Machine-learning estimates, not calculations

ZrSiO4 in I41/amd, Ca on Zr's site next to N on O's site
functional: estimated HSE
remark: shallow levels aren't counted
E(0/-1) - E_VBM: 2.06 eV

zinc-blende AlAs in F-43m, Ba on Al's site next to Ta on Al's site
functional: ML-HSE
remark: shallow levels aren't counted
E(+2/+1) - E_VBM: 0.22 eV